Rough figures, taken from calculations and perturbed at random.

Approximate r2SCAN puts the migration barrier in the (0 0 1) plane for Fe$_{\mathrm{i}}$ diffusion in B1 N1 (P6$_3$/mmc, hexagonal, charge state 0, unpaired electrons: 2) at about 0.99 eV.
Modelling arsenic incorporated on the silicon sublattice adjacent to phosphorus incorporated on the carbon sublattice in 4H-SiC (remark: As_Si–P_C(0) can rearrange into a lower defect) with approximate HSE06, one finds that the association energy for neutral pair from neutral constituents (> 0 is attractive) is about 1.0 eV.
Our approximate r²SCAN (VASP, relaxed) estimate of the ΔE$_{seg}$ (bulk reference) for the In-doped a-Ti$_{0.33}$Si$_{0.67}$/Si contact (sample 4, dopant on Si site 3 in plane 2, with 4 Si neighbors) is about -0.75 eV.
Applied to Lu on Hf's site next to Ti on Hf's site in monoclinic HfO2 (P21/c), approximate r2SCAN gives the energy of the lowest-lying structure found with net charge -1 and pair distance 4.54 Å, referenced to the closest pair as about 0.0 eV.
At the approximate r2SCAN level, the activation energy for diffusion (E$_a$) for diffusion of copper-site tungsten via copper vacancies in Cu is about 1.99 eV.
Entry for P-4m2 AlInP2(100) [zincblende (110)] on P42/mnm Bi2MgO6(110): approximate r²SCAN+rVV10 work of separation = 4.9 J/m².
For the (1-/0) level's depth below the conduction band minimum for niobium incorporated on the hafnium sublattice adjacent to fluorine at an interstitial site in monoclinic HfO$_2$ (P2$_1$/c) (remark: Nb_Hf–F_i can rearrange into a lower defect), the approximate HSE06 value is about 1.16 eV.
Within the approximate r2SCAN approximation, the ΔE for solute transfer (bulk GaAs → bulk AlAs) for Mn incorporated on Al or Ga sites at the AlAs/GaAs(001) heterojunction interface (1.56·10¹⁴ at./cm²) takes the value about 0.1 eV.
